Estimated by a model fitted to DFT

When a defect pair of boron incorporated on the gallium sublattice and antisite oxygen on the gallium sublattice in monoclinic gallium oxide is calculated with ML-predicted HSE06, the binding energy (positive if they attract) (B_Ga(0) + O_Ga(+1) → B_Ga–O_Ga(+1)) is 0.78 eV.